Machine-learning estimates, not calculations

Compound, Method, Remark, Ideal work of separation (W_sep) [J m⁻²]
Pm-3m LaPb3(100) on P42/mmc PtS(101), ML-predicted r2SCAN+rVV10, this method failed a lab check: work of separation, 2.13